| compound | space group | system | method | remark | result |
|---|---|---|---|---|---|
| amorphous gallium-germanium-silicon-sulfur (6 at.% Ga, 20 at.% Ge, 22 at.% Si and 52 at.% S) | - | - | ML-hybrid DFT (HSE06) | a learned potential made the glass | predicted band gap excluding tail states 2.41 eV |
| CoW2 intermetallic | P6/mmm | - | ML-DFT (PBEsol) | - | incompressibility 318 GPa |
| Pt3In on Ge(111) | - | - | ML-DFT (r2SCAN) | - | energy per unit interface area -0.25 J m⁻² |
| Al6Zn4O12Te | C2 | - | ML-DFT (r2SCAN) | - | total (electronic + ionic) dielectric constant 7.5 |
| RbSrVO4 | P212121 | - | ML-hybrid DFT (HSE06) | - | predicted band-gap energy 5.56 eV |
| YAlO3(100)/CdGeAs2(110) stack | - | - | ML-r2SCAN+rVV10 | this method failed a lab check | work of separation per unit area 0.90 J m⁻² |
| Ga6In4Mg3Ca2Ge5N20 | Pnma | (100) surface, from the bulk band edges | ML-DFT (r2SCAN) | - | IP 5.14 eV |
| TiNi–InGaP2(110) interface | - | - | ML-DFT (r2SCAN) | - | energy per unit interface area -0.32 J m⁻² |
| InAs0.125P0.875/In0.3125Ga0.6875As on InP(001) | - | - | ML-HSE06 with spin–orbit coupling | this method failed a lab check | valence band discontinuity ΔEv (positive if higher in InAs0.125P0.875) -0.43 eV |
| Rh2Ir2Cu intermetallic | R-3m | - | ML-DFT (r2SCAN) | - | predicted band-gap energy 0.00 eV |
| barium tungsten oxide Ba3W2O9 | R-3c | - | ML-DFT (r2SCAN) | - | electronic part of the relative permittivity at the r²SCAN level 3.92 |
| Ge0.875Sn0.125/AlAs0.9375Sb0.0625 on ZnS0.4Te0.6(110) | - | - | ML-HSE06 with spin–orbit coupling | this method failed a lab check | valence band discontinuity ΔEv (positive if higher in Ge0.875Sn0.125) 1.12 eV |
| molybdenum manganese phosphide MoMnP | C2/m | - | ML-DFT (r2SCAN) | - | ΔEf -0.46 eV/atom |
| ScWO4 | P2/c | - | ML-r2SCAN+U | - | predicted band-gap energy 1.55 eV |
| Bi4Si3O12(110)/Bi2S3(100) heterojunction | - | - | ML-r2SCAN+rVV10 with HSE06 band edges | - | valence band discontinuity ΔEv (positive if higher in Bi4Si3O12) -1.20 eV |
| calcium yttrium aluminum oxide CaYAlO4 | Pnma | - | ML-DFT (r2SCAN) | - | incompressibility 132 GPa |
| iridium boride Ir2B | P42/mnm | (100) surface | ML-DFT (r2SCAN) | - | surface formation energy 1.92 J m⁻² |
| barium magnesium iridium oxide Ba2MgIrO6 | Fm-3m | - | ML-DD-RSH-CAM with spin-orbit coupling | - | predicted band-gap energy 2.34 eV |
| TmIn3(100) on an Y3TaO7(100) substrate, lattice match 2 | - | - | ML-r2SCAN+rVV10 with HSE06 band edges | this method failed a lab check; 4f levels left out | n-type barrier height 0.67 eV |
| double perovskite WMgCa2O6 | - | O vacancy hopping, ion charge: -2, path: the easiest | ML-HSE06 on a learned potential's paths | - | diffusion barrier 1.31 eV |
| YPt3 on ZnO(0001) | - | - | ML-r2SCAN with HSE06 band edges | this method failed a lab check | n-type barrier height -0.31 eV |
| amorphous gallium-antimony-tellurium-selenium (24 at.% Ga, 12 at.% Sb, 30 at.% Te and 34 at.% Se) | - | - | an ML model of a learned potential | - | density ρ 5.14 g/cc |
| SmMoN3 | C2/c | - | ML-hybrid DFT (HSE06) | - | high-frequency dielectric constant 6.65 |
| ScAlTiO5 | P-1 | - | ML-DFT (r2SCAN) | - | total (electronic + ionic) dielectric constant 24.5 |